Estimates for ideal, clean interfaces

crystal; method; remark; work of interfacial separation [J/m²]
ScNbO₄(111̄) (P2/c) covered by TiSi(001) (Pnma); surrogate r2SCAN+rVV10; this method failed a lab check: work of separation; 1.7
P-4m2 InGaP2(100) [zincblende (110)] on Cmc21 Sr2Nb2O7(010); surrogate r2SCAN+rVV10; -; 0.8
Y₂BiO₂(001) (I4/mmm) covered by VP(101̄0) (P6₃/mmc); surrogate r2SCAN+rVV10; -; 2.3
ZrO₂(100) (Pca2₁) covered by LiZnN(110) (F4̄3m); surrogate r2SCAN+rVV10; -; 1.3
SrMg(110) (Pm3̄m) covered by VP(101̄0) (P6₃/mmc); surrogate r2SCAN+rVV10; -; 1.9
C2/m Nb2Se(001) on P-3m1 TiS2(0001); surrogate r2SCAN+rVV10; this method failed a lab check: work of separation; 0.9
RbLuSe₂(101̄4) (R3̄m) covered by AlF₃(0001) (R3̄c); surrogate r2SCAN+rVV10; -; 0.5
Mo₃Ge(100) (Pm3̄n) covered by Ti₂GaC(0001) (P6₃/mmc); surrogate r2SCAN+rVV10; -; 4.3
LiTl(110) (Pm3̄m) covered by Nb₂Se(100) (C2/m); surrogate r2SCAN+rVV10; -; 1.4
BaF₂(111) (Fm3̄m) covered by BiTi₈O₇(010) (Cmmm); surrogate r2SCAN+rVV10; this method failed a lab check: work of separation; 0.9
BaPdS₂(010) (Cmcm) covered by Ru₂B₃(101̄2) (P6₃/mmc); surrogate r2SCAN+rVV10; this method failed a lab check: work of separation; 1.6
Pnma SrNbO3(101) on P-3m1 Ag2F(10-10); surrogate r2SCAN+rVV10; -; 2.2